PuNi2S2 (P-3m1) | ML-r2SCAN+rVV10 | formation energy per atom including spin-orbit coupling: -1.09 eV per atom
Ni₂Pt₃Ge (P2₁, No. 4) | ML-DFT-r2SCAN | C_abs/V of a small sphere in water (400–700 nm): 14.9 μm²/μm³
LaFeTeC (P4/nmm, No. 129) | ML-DFT-r2SCAN | largest sphere-integrated spin magnetic moment: 2.46 μ_B
Bi₂OS₂(001)/cubic GaN(100) stack, lattice match 2 | ML-r2SCAN+rVV10 with HSE06 band edges | electron barrier from GaN into Bi₂OS₂: -1.07 eV